Surrogate-model predictions

When the Be_C-N_Si complex in 4H-SiC (space group P63mc) is calculated with ML-estimated HSE06 (remark: shallow levels aren't counted), the ε(+1/0) above the valence band maximum is 0.53 eV.
When a single Ta atom replacing Hf and Nb substituting for Hf side by side in monoclinic HfO2 (space group P21/c) is calculated with estimated HSE06 (remark: shallow levels aren't counted), the +2/+1 ionization level above the VBM is 3.55 eV.
We ran ML-predicted HSE06 on the 1NN complex of Re on the Ga sublattice with interstitial Be in wurtzite GaN (remark: shallow levels aren't counted) and found that its thermodynamic charge transition level (+3/+2) from the valence band is 1.29 eV.
When one Na atom in place of a host Hf atom in the first coordination shell of an extra Co atom between lattice sites in HfZrO4 (space group Pc) (an ordered alloy) is calculated with ML-HSE06 (remark: shallow levels aren't counted), the transition level above valence band (+2/+1) is 0.9 eV.
We ran surrogate HSE06 on the nearest-neighbour pair of the O_C substitutional defect and Sr at a site normally held by C in diamond (remark: shallow levels aren't counted) and found that its thermodynamic charge transition level (+1/0) from the valence band is 1.47 eV.
When a F atom occupying an O site beside Ag replacing a Si atom in α-quartz SiO2 is calculated with ML-predicted HSE06 (remark: shallow levels aren't counted), the 0/-1 level, VBM-referenced is 2.12 eV.
We ran ML-predicted HSE06 on the Ge_La substitutional defect in the first coordination shell of the Ta_La substitutional defect in hexagonal La2O3 (remark: shallow levels aren't counted) and found that its (-3/-5) level measured from the valence band maximum is 5.31 eV.
When Zr on In's site next to interstitial Cu in bixbyite In2O3 (space group Ia-3) is calculated with ML-HSE06 (remark: shallow levels aren't counted), the thermodynamic +3/+2 level above the valence band is 1.03 eV.